non-crystalline Si0.62P0.2Na0.1Y0.08O1.91 by ML-r2SCAN+rVV10 (remark: a learned potential made the glass) → Young's modulus E 58 GPa
titanium nickel palladium germanide Ti2NiPdGe2 [Pm] by ML-r²SCAN → electron band mass 1.12 mₑ
Sr3Mg6V2Zn3O17 [R-3m] by ML-r²SCAN → predicted band-gap energy 1.98 eV
β-Al0.5In0.5GaO3/β-Al0.5In0.25Ga1.25O3 (substrate: β-Al0.25Ga1.75O3(010)) by an ML model of a dielectric-dependent hybrid with spin–orbit coupling (remark: this method failed a lab check) → hole barrier from β-Al0.5In0.5GaO3 into β-Al0.5In0.25Ga1.25O3 0.13 eV
tantalum beryllium silicide TaBeSi2 [P4/nmm] by ML-r²SCAN → B0 162 GPa
LuOI bilayer by ML-r2SCAN+rVV10 (remark: this method failed a lab check) → reversible work of separation per unit interface area 0.265 J m⁻²
Zr12GaSi8Bi8 [R-3m] by ML-r²SCAN → B0 70 GPa
Ag2ZnSiTe4 [I-42m] by ML-r2SCAN+rVV10 → effective mass of a hole (m*h) 0.47 mₑ
BaAgGaGeSe4 [C2] by ML-r2SCAN and r2SCAN+rVV10 → ε_inf 7.37
Ag3LiW2Co4Se8(001) surface [P-1] by ML-r²SCAN → surface energy 0.23 J m⁻²
monolayer ZrS2 on Cr(110) by ML-r2SCAN+rVV10 → work of separation without relaxation 2.90 J m⁻²
Be4Ga2Ge3SiN10 [P2] by ML-r²SCAN (remark: without LO-TO splitting) → maximum zone-center phonon frequency (no LO-TO splitting) 909 cm-1